# Predictions of a model fitted to DFT for materials that may not exist (not calculations)

| formula | method | GB segregation free energy [eV] |
|---|---|---|
| cadmium in nickel at 600 K | ML-r2SCAN meta-GGA | -0.73 |